Slide 4: Ag2RbTeS6 at a glance
ML-estimated bandgap: 2.04 eV
Update: SrZnTeO ML-estimated band gap is 2.3 electron volts.
# ML-estimated direct bandgap of Ag2SF6: 4.08 electron volts
Al0.8Co5.056Pt1.264W0.88 sample notes — ML-estimated elastic constant C12 should be 228 GPa.
Recall: the ML-estimated C_44 of Y4Sc2O9 is 72 GPa.
Example 2.3. V0.6Ta0.4 has an ML-estimated Debye temperature θ_D of 273 kelvins.
MnZn4F12's room-temperature ML-estimated C_44 is 53 gigapascals.
// Gd3Al2Tl3O12: ML-estimated transverse speed of sound is 3.0 km/s